Rough figures, taken from calculations and perturbed at random

4H-SiC, nearest-neighbor pair of Sc in place of one Si atom and P substituting for C
functional: approximate HSE06
pair binding energy at total charge 0: 1.24 eV

α-Al2O3 (R-3c), Mg_Al substitution next to a V_O vacancy
functional: approximate HSE06
binding energy with the Fermi level at the valence band's top: 0.43 eV